Surrogate-model predictions

| crystal | symmetry | case | functional | remark | result |
|---|---|---|---|---|---|
| ZB GaAs | - | Cl on As's site next to Si on Ga's site | surrogate HSE06 | shallow levels aren't counted | CBM-referenced depth of ε(+1/-1) 0.12 eV |
| zinc-blende ZnTe | - | Mg on Zn's site next to Na on Zn's site | ML-predicted HSE06 | - | complex binding energy, Mg_Zn(0) + Na_Zn(-1) + h⁺ → Mg_Zn–Na_Zn(0) 0.06 eV |
| disilicon dinitride oxide (Si₂N₂O) | Cmc2₁ | vanadium diffusing interstitially, orthorhombic, triply positive | ML-predicted r2SCAN meta-GGA | - | migration barrier 0.9 eV |
| hexagonal GaN | - | Cu on Ga's site next to a vacancy of N | surrogate HSE06 | - | pair binding energy (Cu_Ga(-2) + v_N(+1) → Cu_Ga–v_N(-1)) 2.01 eV |